Wherever a method is named below, the value is a machine-learned estimate of what it would give, not a calculation or measurement. Some random noise has been added.

Checked the surrogate HSE06 association energy (energy released on pairing, with all species neutral) for the first-neighbour pair formed by Bi on the Si sublattice and a single Fe atom replacing Si in SiGe, ordered as zinc blende (the real alloy is random) and got 1.29 eV.
With surrogate HSE06, the complex binding energy (sum of the two neutral formation energies minus that of the neutral pair) for the nearest-neighbour pair of the La_Ge substitutional defect and the Ti-on-Ge substitution in Ge (Fd-3m) is 2.18 eV.
Note that the surrogate HSE06 capture energy (drop in energy on adding one neutral interstitial to the neutral cluster) for F at an interstitial site held at a vacancy decorated with two Ga on adjacent substitutional sites in germanium is 2.2 eV.
According to surrogate HSE06, the trap binding energy (last interstitial only, all species neutral, positive if trapped) for Pd at an interstitial site added to a single AlV defect in Si (Fd-3m) equals 3.6 eV.
In the surrogate HSE06 description of a substitutional Ru atom as a nearest neighbour of Cl occupying one Ge site in germanium, the neutral-pair binding energy (positive when the pair is more stable than its separate neutral parts) is about 1.4 eV.
